Within ML-r2SCAN+rVV10, Ca2AlPd (P63/mmc) is found to have a lowest volume plasmon energy Ep of 8.6 eV.
La2Zn7As (No. 115) was studied in ML-r2SCAN meta-GGA, where its lowest volume plasmon energy Ep equals 12.9 eV.
Within ML-r2SCAN meta-GGA, LaRh4Mg3 (R-3m) is found to have a lowest volume plasmon energy Ep of 12.5 eV.
Within ML-r2SCAN meta-GGA, ZrZnGe2 (P4/mmm) is found to have a lowest volume plasmon energy Ep of 16.9 eV.
RuFe2Pd2 (P-3m1) was studied in ML-r2SCAN meta-GGA, where its lowest volume plasmon energy Ep equals 10.1 eV.
Within ML-r2SCAN meta-GGA, Ni6BiS3 (No. 25) is found to have a lowest volume plasmon energy Ep of 19.7 eV.
Sb2Pd2Fe3 (No. 12) was studied in ML-r2SCAN meta-GGA, where its lowest volume plasmon energy Ep equals 16.5 eV.
U2Co3Al (No. 194) was studied in ML-r2SCAN meta-GGA, where its lowest volume plasmon energy Ep equals 17.0 eV.
Within ML-r2SCAN meta-GGA, Ca2Al4Zn21 (No. 71) is found to have a lowest volume plasmon energy Ep of 12.5 eV.
Within ML-r2SCAN meta-GGA, Fe4SiNi2Pt4 (No. 227) is found to have a lowest volume plasmon energy Ep of 18.7 eV.
Within ML-r2SCAN+rVV10, Bi2InS4 (No. 191) is found to have a lowest volume plasmon energy Ep of 8.1 eV.
Ti14Al4H4Au4N19 (No. 164) was studied in ML-r2SCAN meta-GGA, where its lowest volume plasmon energy Ep equals 10.1 eV.
Within ML-r2SCAN meta-GGA, Sc2ZnPt2Au (No. 187) is found to have a lowest volume plasmon energy Ep of 11.8 eV.
TbMn3Co4Si6 (No. 107) was studied in ML-r2SCAN meta-GGA, where its lowest volume plasmon energy Ep equals 20.0 eV.
Sr2CaS (No. 99) was studied in ML-r2SCAN meta-GGA, where its lowest volume plasmon energy Ep equals 5.7 eV.
Y5Mn2Bi (I4/mcm) was studied in ML-r2SCAN meta-GGA, where its lowest volume plasmon energy Ep equals 13.1 eV.